## In0.625Ga0.375As/Al0.125Ga0.875As0.0625Sb0.9375 heterojunction on In0.125Ga0.875As(001)
ML-HSE06 + spin-orbit coupling results
remark: this method failed a lab check
conduction band discontinuity ΔEc (positive if higher in Al0.125Ga0.875As0.0625Sb0.9375): 0.73 eV

## Si0.28125Ge0.71875/Ge heterojunction on Si0.375Ge0.625(001)
ML-HSE06 + spin-orbit coupling results
remark: this method failed a lab check
conduction band discontinuity ΔEc (positive if higher in Ge): 0.07 eV

## In0.875Al0.125As0.6875P0.3125/In0.25Al0.75As0.875P0.125 heterojunction on InAs0.875P0.125(001)
ML-HSE06 + spin-orbit coupling results
remark: this method failed a lab check
conduction band discontinuity ΔEc (positive if higher in In0.25Al0.75As0.875P0.125): 0.63 eV

## InP/Cd0.375Mg0.625S0.1875Se0.8125 heterojunction on InP(110)
ML-HSE06 + spin-orbit coupling results
remark: this method failed a lab check
conduction band discontinuity ΔEc (positive if higher in Cd0.375Mg0.625S0.1875Se0.8125): 0.31 eV

## Cd0.5Mg0.5Se/In0.25Al0.75As on In0.625Al0.375As(001)
ML-HSE06 + spin-orbit coupling results
remark: this method failed a lab check
conduction band discontinuity ΔEc (positive if higher in In0.25Al0.75As): 0.43 eV

## In0.5625Al0.4375P/In0.6875Al0.3125As0.125P0.875 heterojunction on InP(001)
ML-HSE06 + spin-orbit coupling results
remark: this method failed a lab check
conduction band discontinuity ΔEc (positive if higher in In0.6875Al0.3125As0.125P0.875): -0.04 eV

## In0.1875Ga0.8125N/In0.375Al0.5Ga0.125N heterojunction on GaN(0001)
ML-HSE06 + spin-orbit coupling results
remark: this method failed a lab check
conduction band discontinuity ΔEc (positive if higher in In0.375Al0.5Ga0.125N): 0.03 eV

## ZnTe/In0.875Al0.125As on Ge(110)
ML-HSE06 + spin-orbit coupling results
remark: this method failed a lab check
conduction band discontinuity ΔEc (positive if higher in In0.875Al0.125As): -0.89 eV

## In0.25Ga0.75As0.1875Sb0.8125/Ge heterojunction on GaSb(001)
ML-HSE06 + spin-orbit coupling results
remark: this method failed a lab check
conduction band discontinuity ΔEc (positive if higher in Ge): -0.46 eV

## GaSb/In0.3125Al0.375Ga0.3125Sb heterojunction on AlSb(001)
ML-HSE06 + spin-orbit coupling results
remark: this method failed a lab check
conduction band discontinuity ΔEc (positive if higher in In0.3125Al0.375Ga0.3125Sb): 0.29 eV

## GaAs/Hg0.25Zn0.375Cd0.1875Mg0.1875Se heterojunction on GaSb(001)
ML-HSE06 + spin-orbit coupling results
remark: this method failed a lab check
conduction band discontinuity ΔEc (positive if higher in Hg0.25Zn0.375Cd0.1875Mg0.1875Se): 0.10 eV

## In0.8125Al0.1875P/InAs heterojunction on GaSb(110)
ML-HSE06 + spin-orbit coupling results
remark: this method failed a lab check
conduction band discontinuity ΔEc (positive if higher in InAs): -0.42 eV